Estimates for ideal, clean interfaces

| compound | theory | remark | work of separation [J/m²] |
|---|---|---|---|
| In(101) deposited on RuO2(100) | ML-predicted r²SCAN+rVV10 | this method has passed no lab check, and failed one on pairs that react | 1.6 |
| Fm-3m ThSe(100)/Pnma Sr2Ge(001) | ML-predicted r²SCAN+rVV10 | this method failed a lab check: work of separation | 0.8 |